Approximate values: calculated results with some random noise added.

Applied to the vacancy–chlorine complex (Vac_{W}–Cl_{S}) in 2H-WS2 (P6_3/mmc, no. 194), approximate r2SCAN gives the binding energy (positive if they attract) (Cl_S(+1) + v_W(-1) → Cl_S–v_W(0)) as 1.78 eV.
Our approximate HSE06 estimate of the binding energy (positive if they attract) (C_O(+1) + Y_Hf(-1) → C_O–Y_Hf(0)) for the yttrium–carbon complex (Y_{Hf}–C_{O}) in ferroelectric orthorhombic HfO2 is 0.22 eV.
The entry for the vacancy–scandium complex (Vac_{C}–Sc_{Si}) in 4H-SiC (P6_3mc, no. 186) records the approximate HSE06 binding energy (positive if they attract) (Sc_Si(-1) + v_C(+2) → Sc_Si–v_C(+1)) as 2.7 eV.
Modelling N on O's site next to Y on Ge's site in α-quartz GeO2 (P3121) (remark: N_O–Y_Ge can rearrange into a lower defect; Y_Ge can rearrange into a lower defect) with approximate PBE0, one finds that the binding energy (positive if they attract) (N_O(-1) + Y_Ge(-1) → N_O–Y_Ge(-2)) is about -0.07 eV.
The short answer is that the approximate r2SCAN binding energy (positive if they attract) (N_O(+3) + Sc_Zr(-1) → N_O–Sc_Zr(+2)) for the scandium–nitrogen complex (Sc_{Zr}–N_{O}) in monoclinic ZrO2 (remark: the host may rearrange around N_O(+3)) is 1.15 eV.
Next is the vacancy–cadmium complex (Vac_{P}–Cd_{In}) in cubic InP (F-43m, no. 216), where approximate HSE06 puts the binding energy (positive if they attract) (Cd_In(-1) + v_P(+1) → Cd_In–v_P(0)) at 0.2 eV.
Using approximate HSE06, we find that the binding energy (positive if they attract) (Fermi level at the conduction band's bottom) for Al on Zr's site next to Ta on Zr's site in monoclinic ZrO2 (P21/c) is about 0.46 eV.
